Predictions of a model fitted to DFT:

At the ML-r²SCAN+rVV10 with HSE06 band edges level, O_{Te} in monoclinic Bi2O2Te (space group C2/c) (at the allowed chemical potentials that minimize its formation energy) (remark: further charges may be stable) shows a defect formation enthalpy with the Fermi energy at midgap of 0.99 eV.

According to ML-r²SCAN with HSE06 band edges, H_{i} in cubic Sc2(CO3)3 (space group I2_13) (at the allowed chemical potentials that minimize its formation energy) (remark: further charges may be stable) has a defect formation enthalpy with the Fermi energy at midgap of 1.18 eV.

At the ML-r²SCAN with HSE06 band edges level, C_{As} in cubic VRuAs (space group F-43m) (at the allowed chemical potentials that minimize its formation energy) (remark: further charges may be stable) shows a defect formation enthalpy with the Fermi energy at midgap of 4.59 eV.

According to ML-r²SCAN with HSE06 band edges, Te_{Sb} in cubic Y3Au3Sb4 (space group I-43d) (at the allowed chemical potentials that minimize its formation energy) (remark: further charges may be stable) has a defect formation enthalpy with the Fermi energy at midgap of 0.58 eV.